Learned estimates of DFT results (not calculations)

[ML-DFT-r2SCAN] In(NH3)F3 in No. 39: phonon contribution to the static permittivity = 4.34
[ML-DFT-r2SCAN] NbMo5 in Cmmm: crystal density = 9.9 g/cm³
[ML-HSE06+D3] CSe15O32 in No. 8: predicted electronic band gap Eg with SOC included = 4.41 eV
[ML-DFT-r2SCAN] CoRuBeSb in No. 47: interband contribution to ε2 at 1.25 eV = 26.5
[ML-r2SCAN+rVV10] Fm-3m ThSe(100) on Pnma SrHfO3(010): d_min (film–substrate) = 2.38 angstrom
[ML-DFT-r2SCAN] Sr2AgPt3Ge4 in No. 115: magnetic moment per atom = 0.000 μB per atom
[ML-r2SCAN+rVV10 with HSE06 band edges] HfH2(101) [I4/mmm]/ZnS(0001)A [P63mc] [4H polytype] interface (remark: this method failed a lab check): Schottky barrier height for holes = 2.21 eV
[ML-DFT-r2SCAN] CaZnPd in No. 187: λ at the reflectance dip = 528 nm